Approximate values from a learned model for materials that may not exist (not simulated directly)

With ML-r²SCAN, we obtain for a pair of Li_Sb and Sb_Li antisite defects in lithium orthoantimonate (Li₃SbO₄) in I4̄3m (charge: 0) a formation energy of a pair of neighbouring anti-site defects of 2.95 eV.

With ML-r²SCAN, we obtain for a pair of Ni_S and S_Ni antisite defects in nickel monosulfide (NiS) in P6₃/mmc (charge: 0) a formation energy of a pair of neighbouring anti-site defects of 5.98 eV.

With ML-r²SCAN, we obtain for a pair of N_Ta and Ta_N antisite defects in Ba₂Ca₄N₉Ta₃ in C2 (charge: 0) a formation energy of a pair of neighbouring anti-site defects of 7.39 eV.

Calculations on a pair of Ta_Rh and Rh_Ta antisite defects in MoRh₉Ta₃Zr₃ in P6₃/mmc (charge: 0) with ML-r²SCAN yield a formation energy of a pair of neighbouring anti-site defects of 0.92 eV.

Calculations on a pair of Ba_Sb and Sb_Ba antisite defects in Ba₃NSb in P6₃/mmc (charge: 0) with ML-r²SCAN+rVV10 yield a formation energy of a pair of neighbouring anti-site defects of 6.60 eV.

Calculations on a pair of Ge_In and In_Ge antisite defects in indium germanate (In₂Ge₂O₇) in C2/m (charge: 0) with ML-r²SCAN yield a formation energy of a pair of neighbouring anti-site defects of 2.57 eV.

Calculations on one sodium and one cobalt atom with their lattice sites swapped in NaCo2S4 in P2/m (charge: 0) with ML-r²SCAN yield a formation energy of a pair of neighbouring anti-site defects of 2.26 eV.

Calculations on a pair of Ag_In and In_Ag antisite defects in AgIn₄ in Ccce (charge: 0) with ML-r²SCAN yield a formation energy of a pair of neighbouring anti-site defects of 0.22 eV.

With ML-r²SCAN, we obtain for a pair of Mg_Ni and Ni_Mg antisite defects in MgNi₂Ti in Fm3̄m (charge: 0) a formation energy of a pair of neighbouring anti-site defects of 1.48 eV.

With ML-r²SCAN, we obtain for a pair of S_Ge and Ge_S antisite defects in CaGe₂S₂ in P3̄m1 (charge: 0) a formation energy of a pair of neighbouring anti-site defects of 3.50 eV.

Calculations on a pair of Ra_Sr and Sr_Ra antisite defects in O₇RaSrTa₂ in Immm (charge: 0) with ML-r²SCAN yield a formation energy of a pair of neighbouring anti-site defects of 0.50 eV.

With ML-r²SCAN+rVV10, we obtain for a pair of Sb_Fe and Fe_Sb antisite defects in FeSbTa in F4̄3m (charge: 0) a formation energy of a pair of neighbouring anti-site defects of 4.63 eV.